Formula & Symmetry & Theory & Electron effective mass [electron masses] \\
\hline
RbHg$_{2}$F$_{5}$ & Cmcm & ML-r²SCAN & 0.51 \\